Surrogate-model predictions

{"compound": "rhombohedral LaAlO3(01-12) covered by NdPt2(100)", "method": "ML-predicted r2SCAN+rVV10", "remark": "this method failed a lab check: work of separation", "work per unit area to separate the interface into two free surfaces [J/m²]": 2.8}
{"compound": "MnAs(10-10) covered by Al(111)", "method": "ML-predicted r2SCAN+rVV10", "work per unit area to separate the interface into two free surfaces [J/m²]": 1.4}
{"compound": "Cr3C(010) covered by Ti(0001)", "method": "ML-predicted r2SCAN+rVV10", "work per unit area to separate the interface into two free surfaces [J/m²]": 5.7}
{"compound": "BaHCl(001) covered by BaZnOS(010)", "method": "ML-predicted r2SCAN+rVV10", "work per unit area to separate the interface into two free surfaces [J/m²]": 0.3}
{"compound": "Ag2ZnSiO4(010) covered by Pd(100)", "method": "ML-predicted r2SCAN+rVV10", "remark": "this method failed a lab check: work of separation", "work per unit area to separate the interface into two free surfaces [J/m²]": 1.7}
{"compound": "NbC(100) covered by TiB(101)", "method": "ML-predicted r2SCAN+rVV10", "work per unit area to separate the interface into two free surfaces [J/m²]": 3.5}
{"compound": "PdHg(110) covered by Sn(100)", "method": "ML-predicted r2SCAN+rVV10", "work per unit area to separate the interface into two free surfaces [J/m²]": 1.6}
{"compound": "HfH2(101) covered by WN(10-10)", "method": "ML-predicted r2SCAN+rVV10", "work per unit area to separate the interface into two free surfaces [J/m²]": 2.5}
{"compound": "CaO(100) covered by Nb3Ge(100)", "method": "ML-predicted r2SCAN+rVV10", "remark": "this method failed a lab check: work of separation", "work per unit area to separate the interface into two free surfaces [J/m²]": 1.3}
{"compound": "GdGaO3(001) covered by CsH(110)", "method": "ML-predicted r2SCAN+rVV10", "work per unit area to separate the interface into two free surfaces [J/m²]": 0.6}
{"compound": "Au(111) on Ta3N5(110) (pseudobrookite structure)", "method": "ML-predicted r2SCAN+rVV10", "remark": "this method failed its lab check", "reversible work per unit area to separate the interface into two free surfaces [J/m²]": 1}
{"compound": "4H SiC(0001)B covered by ZnO(0001)A", "method": "ML-predicted r2SCAN+rVV10", "work per unit area to separate the interface into two free surfaces [J/m²]": 5.8}
{"compound": "TiAl(101) on LaInO3(001) (orthorhombic perovskite structure)", "method": "ML-predicted r2SCAN+rVV10", "remark": "this method failed a lab check: a work of adhesion's change between two substrates", "reversible work per unit area to separate the interface into two free surfaces [J/m²]": 3}
{"compound": "P6/mmm YCu5(10-10) on C2/c Cu6Sn5(110)", "method": "ML-predicted r2SCAN+rVV10", "work per unit area to separate the interface into two free surfaces [J/m²]": 2.7}
{"compound": "Mg(10-10) covered by LaPt2(110)", "method": "ML-predicted r2SCAN+rVV10", "work per unit area to separate the interface into two free surfaces [J/m²]": 2.5}
{"compound": "InSb(111)A covered by NbSi2(0001)", "method": "ML-predicted r2SCAN+rVV10", "remark": "this method failed a lab check: work of separation", "work per unit area to separate the interface into two free surfaces [J/m²]": 1.6}
{"compound": "Pm-3m TbZn(100) on P4/nmm BaHfN2(001)", "method": "ML-predicted r2SCAN+rVV10", "remark": "this method failed a lab check: work of separation", "work per unit area to separate the interface into two free surfaces [J/m²]": 1.4}
{"compound": "fcc Co(100) covered by TaO2(110)", "method": "ML-predicted r2SCAN+rVV10", "work per unit area to separate the interface into two free surfaces [J/m²]": 2}
{"compound": "Ni3N(0001) covered by Pd13Te3(111)", "method": "ML-predicted r2SCAN+rVV10", "work per unit area to separate the interface into two free surfaces [J/m²]": 3.4}
{"compound": "ZrGe2(021) covered by FeCo(110)", "method": "ML-predicted r2SCAN+rVV10", "work per unit area to separate the interface into two free surfaces [J/m²]": 2.9}
{"compound": "LaMg3(100) covered by Pm(0001)", "method": "ML-predicted r2SCAN+rVV10", "work per unit area to separate the interface into two free surfaces [J/m²]": 1.8}
{"compound": "Na(110) covered by NdGa2(10-11)", "method": "ML-predicted r2SCAN+rVV10", "work per unit area to separate the interface into two free surfaces [J/m²]": 1.1}
{"compound": "VFeSb(110) covered by LaNi2(110)", "method": "ML-predicted r2SCAN+rVV10", "remark": "this method failed a lab check: work of separation", "work per unit area to separate the interface into two free surfaces [J/m²]": 3.1}
{"compound": "B6P(01-12) covered by TaB2(0001)", "method": "ML-predicted r2SCAN+rVV10", "remark": "this method failed a lab check: work of separation", "work per unit area to separate the interface into two free surfaces [J/m²]": 4.9}